Surrogate-model predictions

Compound, Theory, Remark, Work of separation [J m-2]
tetragonal MoO2(100) grown on AlB2-type YbSi2(11-20), ML-estimated r2SCAN+rVV10, -, 1.22
hexagonal PtSn(10-10) grown on hexagonal MoS2(0001), ML-estimated r2SCAN+rVV10, this method failed a lab check: work of separation, 0.49
P-62m Pt2Ge(10-10) on P4/nmm LiOH(001), ML-estimated r2SCAN+rVV10, this method failed a lab check: work of separation, 0.37
Immm V3B4(001) on P-3m1 HfS2(0001), ML-estimated r2SCAN+rVV10, this method failed a lab check: work of separation, 1.82